Calculated results with some random noise added

Within approximate HSE06, the B–F complex (B<sub>Ge</sub>–F<sub>i</sub>) in germanium (Ge) is found to have a binding energy E<sub>b</sub> for (B<sub>Ge</sub>-F<sub>i</sub>)<sup>-2</sup> formed from B<sub>Ge</sub><sup>-1</sup> + F<sub>i</sub><sup>-1</sup> (energy released on pairing) of -0.31 eV.